Surrogate-model predictions

* β-Ga2O3, Ti on the Ga site next to an extra, interstitial Ni atom: ML-estimated HSE06 (remark: shallow levels aren't counted) ε(+2/+1) referenced to the valence band edge 2.74 eV
* monoclinic HfO2 (space group P21/c), Co_i-H_i complex: surrogate HSE06 (remark: shallow levels aren't counted) transition level above valence band (0/-1) 4.49 eV